Estimates, from a fitted model

For each compound: ML-estimated volume modulus [GPa]; ML-estimated Debye temperature [kelvin]; ML-estimated total thermal conductivity [W/(m K)]; ML-estimated polycrystalline shear modulus [gigapascals]
Ce₃Lu₂Sn₆Ir₆Pt₆ | 159, 221, 8.4, 53
CaCoAu₃ | 105, 185, 18.3, 35.0
tetragonal Cs₃H₅Zn (space group No. 140) | 10.9, 167, 1.25, 8.5
Rb₀.₉₈K₀.₀₂GeBr₃ | 12.1, 139, 0.500, 6.6
cubic Fe₀.₇₉₀₅Mg₀.₁₃₉₅O (space group No. 225) | 162, 496, 4.43, 56
C2MgRb2S6 | 16.0, 201, 1.10, 8.4
cubic Dy₂Ti₂S₇ (space group No. 227) | 89, 329, 0.89, 41.6
Ba0.42Ni4Sb3.82Sn8.18 | 81, 262, 25.6, 39.7
BaCe0.9Y0.1O2.925 | 107, 369, 2.66, 53
CeMn6Ga0.1Si5.9 | 150, 588, 4.73, 108
VCu | 154, 397, 34.8, 60
LaIn | 48.7, 184, 13.2, 20.9
Fe0.63Mn0.37 | 124, 433, 15.8, 76
SmNi₀.₇₄₈₈Co₀.₀₃₁₂Bi₂.₀₈ | 76, 185, 9.9, 29.5
Al0.2Fe0.8O2H | 146, 612, 5.8, 67
CoReO₃ | 205, 435, 6.3, 80